Estimates, from a fitted model

The room-temperature ML-estimated Young's modulus in AlV0.9P0.1Fe2 is 348 GPa. The room-temperature ML-estimated Young's modulus in NO₃Ti₂V₂ is 184 GPa.